Surrogate-model predictions

crystal, theory, remark, work per unit area to separate the interface into two free surfaces [J m-2]
SrAg5 (0001)/WSe2 (0001) junction, ML-predicted r2SCAN+rVV10, this method failed a lab check: work of separation, 0.8
R-3m NaYS2(10-14) on P-3m1 CaMg2Sb2(0001), ML-predicted r2SCAN+rVV10, -, 0.81
ThS2 (100)/cubic CsPbBr3 (100) junction, ML-predicted r2SCAN+rVV10, -, 0.54
BaMoO3 (100)/Pt (110) junction, ML-predicted r2SCAN+rVV10, -, 2.6
NbGe2 (10-10)/Ti3AlC (100) junction, ML-predicted r2SCAN+rVV10, -, 3.37
Fm-3m TaC(100) on Pn-3m SiC2N4(100), ML-predicted r2SCAN+rVV10, this method failed a lab check: work of separation, 1.21
Ti3O (0001)/TmAu (111) junction, ML-predicted r2SCAN+rVV10, -, 3.35
PaAs2 (001)/PtSn (10-10) junction, ML-predicted r2SCAN+rVV10, -, 1.07